Learned estimates of DFT results (not simulated directly):

With ML-r²SCAN, we obtain for Zr7TaTi2Ir3 (space group C2/m) an ε″(633 nm) of 24.9.

With ML-r²SCAN, we obtain for NdFGe2 (space group Immm) an ε″(633 nm) of 19.3.

With ML-r²SCAN, we obtain for SrRhAl3 (space group Pmna) an ε″(633 nm) of 16.7.

Calculations on HfTe4 (space group P4/nbm) with ML-r2SCAN+rVV10 yield an ε″(633 nm) of 12.5.

Calculations on Hf5Sc2Al (space group I-42m) with ML-r²SCAN yield an ε″(633 nm) of 20.3.

With ML-r²SCAN, we obtain for LaCoMnSi2 (space group I-4m2) an ε″(633 nm) of 17.6.

Calculations on YMg14Ti (space group Pm) with ML-r²SCAN yield an ε″(633 nm) of 19.1.

Calculations on GdNiSe (space group P4/nmm) with ML-r²SCAN yield an ε″(633 nm) of 11.2.

Calculations on TaZn3Fe3Ni2Au7 (space group Pmmm) with ML-r²SCAN yield an ε″(633 nm) of 22.0.

With ML-r²SCAN, we obtain for LaCu4Sn (space group C2/m) an ε″(633 nm) of 19.1.

With ML-r²SCAN, we obtain for GdRe4Si2 (space group P4_2/mnm) an ε″(633 nm) of 19.7.

Calculations on Ta4Nb2Mo (space group P-1) with ML-r²SCAN yield an ε″(633 nm) of 16.8.

With ML-r²SCAN, we obtain for V6Mo3Ru (space group P2_1/m) an ε″(633 nm) of 31.0.

Calculations on UCoAl2 (space group P4/mmm) with ML-r²SCAN yield an ε″(633 nm) of 21.8.

Calculations on CePu4Al3 (space group R-3) with ML-r²SCAN yield an ε″(633 nm) of 25.9.

Calculations on Ga5Ni2Ag6Rh4 (space group P6_3/mmc) with ML-r²SCAN yield an ε″(633 nm) of 16.6.